ML-r²SCAN gives a dilute Cu impurity in Zr (P6/mmm) a heat of solution from its element of 0.56 eV. an ML model of a dielectric-dependent hybrid+SOC gives the PbZrO3/Ba0.5Pb0.5Zr0.75Hf0.25O3 interface, (001) orientation, at the in-plane lattice constant of NaSbO3 (remark: this method failed a lab check) a hole barrier from the first layer into the second of 0.35 eV. ML-r²SCAN+rVV10 gives a fcc Pt(110)/orthorhombic ThS2(001) stack (remark: this method failed a lab check) a work of separation of 2.53 J/m². ML-r²SCAN predicts that a film of CoGa on ZnO(000-1) has an interface energy of 0.93 J/m². ML-r²SCAN+D3 gives Ge25S54Si21 glass (remark: a learned potential made the glass) an estimated gap without tail states of 2.06 eV. ML-r²SCAN gives Ba4Zn2P3I3O12 (Pbcm) (remark: without LO-TO splitting) a highest zone-center phonon of 1150 cm⁻¹. ML-r²SCAN gives C8AlGa2 (Immm) an estimated band gap of 0.00 eV. ML-r²SCAN+rVV10 with HSE06 band edges predicts that Ta(110) bonded to SrO(001) has an electron barrier of 0.60 eV. ML-r²SCAN+rVV10 with HSE06 band edges predicts that I23 Bi12GeO20(110) on R3m InSe(0001) has a valence offset (film less substrate) of -0.46 eV. an ML model of a dielectric-dependent hybrid+SOC gives PbZr0.25Sn0.75O3/Ba0.5Sr0.5HfO3 on PbZr0.5Hf0.5O3(001) (remark: this method failed a lab check) an electron barrier from the first layer into the second of 1.49 eV. ML-r²SCAN+rVV10 predicts that a PbFCl-type NdSF(001)/fcc Cu(100) stack, coincidence cell 4 (remark: this method failed a lab check) has a work of separation of 1.47 J/m². ML-r²SCAN on a learned potential's paths gives vacancy-mediated Ga self-diffusion in Ga12Mn (Im-3) (path: the easiest) a migration barrier of 0.35 eV. ML-r²SCAN+rVV10 predicts that monolayer SnO/Pt(111) has a unrelaxed work of separation of 2.43 J/m². ML-r²SCAN gives CaSi2GeN5 (P21) a mean lattice thermal conductivity with one isotope of each element at 300 K by the Boltzmann equation in r2SCAN of 7.2 W/(m K). ML-r²SCAN predicts that a film of Mg on β-Ga2O3(-201) has an interface energy of -5.57 J/m². ML-r²SCAN predicts that TaON (P21/c) (remark: without LO-TO splitting) has a highest zone-center phonon of 843 cm⁻¹. ML-HSE predicts that interstitial F in CaF2 (Fm-3m) (remark: further charges may be stable) has a transition level above valence band (0/-1) of 1.88 eV. ML-r²SCAN+U gives ScCo6Cu7O14 (P21/c) a shear modulus of 66 GPa. ML-r²SCAN+rVV10 gives amorphous Ta14Zr31Se55 (remark: a learned potential made the glass) a Young's modulus of 69 GPa. ML-r²SCAN on a learned potential's paths predicts that O migration by the vacancy mechanism in Zr3GeO8 (P-43m) (charge: -2, path: the easiest) has a migration barrier of 0.76 eV. ML-r²SCAN gives a (101) slab of GaFe3 (P4/mmm) a surface energy of 2.09 J/m². ML-r²SCAN+rVV10 with HSE06 band edges gives monolayer HfSe2/Zn(0001) (remark: this method failed a lab check) an electron barrier of 0.22 eV. ML-r²SCAN gives MgGeSb2 (I-42d) a mean linear thermal expansion at 300 K of 5.8 ppm/K. ML-HSE06+SOC gives the GaSb/CdS1−xSex (x = 0.9375) interface, (001) orientation, at the in-plane lattice constant of GaSb (remark: this method failed a lab check) an electron barrier from the first layer into the second of -0.64 eV. ML-r²SCAN gives ZnGe2Cl6 (P-31m) a bulk modulus of 16.0 GPa. ML-HSE06+SOC gives the InxGa1−xAs (x = 0.5625)/InxAl1−xAs (x = 0.5625) interface, (001) orientation, at the in-plane lattice constant of In0.6875Ga0.3125As (remark: this method failed a lab check) an electron barrier from the first layer into the second of 0.46 eV. ML-r²SCAN with hybrid band edges gives the amorphous Zr0.8Dy0.2O1.9/GaSb interface (remark: a learned potential made the glass; this method failed a lab check; 4f levels left out) an electron barrier of 1.86 eV. ML-r²SCAN gives Pd3BaAs (P4/nmm) a bulk modulus of 87 GPa. ML-HSE gives Bi2SeS2 (R-3m) an electronic permittivity of 12.5. ML-r²SCAN gives Nb3Ir on amorphous ZrO2 (remark: a learned potential made the glass; this method failed a lab check) an effective work function of 3.95 eV. an ML model of the study of adsorption in HSE06+D4 (starting from r²SCAN's structures) predicts that the (110) surface of CuGaO (I4/mmm) has an adsorption energy of O by HSE06+D4 of 1.71 eV. ML-HSEsol gives SnHfO4 (I41/a) an estimated band gap of 4.89 eV.